These calculated values have been blurred a little, so none is exact.

Using approximate r2SCAN, we find that the segregation energy (from the interior of In0.5Al0.5As) for sulfur substituted for arsenic or phosphorus at the interface between In0.5Al0.5As and the InP(001) substrate (0.72×10¹⁴ per cm²) is -0.02 eV.
In this work, the unrelaxed work of separation for ZrSe2 monolayer on a PdBi2 electrode at the approximate r2SCAN+rVV10 level is 0.39 J/m².
In this work, the transition level above valence band (+1/0) for a substitutional Ta impurity at the Hf site (Ta_Hf) in baddeleyite-type HfO2 at the approximate r2SCAN level is about 3.88 eV.
Checked the approximate r2SCAN binding energy (positive if they attract) (Sc_Hf(0) + Sc_Hf(0) → Sc_Hf–Sc_Hf(0)) for Sc on Hf's site next to Sc on Hf's site in HfZrO4 (Pc, an ordered alloy) and got about 0.4 eV.
The approximate dielectric-dependent hybrid + spin-orbit coupling result for the electron barrier from the first layer into the second of a β-Al0.5In0.25Ga1.25O3/β-Ga1.5Al0.5O3 heterostructure (substrate: β-Al0.5In0.25Ga1.25O3(−201)) is 0.10 eV.
When a substitutional Ca impurity at the Al site complexed with a substitutional N impurity at the O site (Ca_Al–N_O) in alpha-Al2O3 is treated with approximate r2SCAN, the transition level above valence band (0/-1) is 1.40 eV.
For antimonene on HfS2 (remark: unreliable, as it has next to no gap; this method failed a lab check: barrier for holes), we find the approximate r2SCAN+rVV10 with HSE06 band edges hole barrier from the lower sheet into the upper to be -1.5 eV.
If approximate HSE06 is used for a substitutional S impurity at the N site complexed with a substitutional S impurity at the N site (S_N–S_N) in wurtzite AlN (P63mc), the resulting binding energy (positive if they attract) (S_N(0) + S_N(0) + e⁻ → S_N–S_N(-1)) is about 0.5 eV.
At the approximate r2SCAN with HSE06 band edges level, the hole barrier for Mg2Cu on Si(111) (remark: this method failed its lab check) is about 0.1 eV.
For vacancy-assisted diffusion of substitutional Zn on Ir sites in cubic Ir (Fm-3m, fcc), we find the approximate r2SCAN activation energy of diffusion to be 4.02 eV.
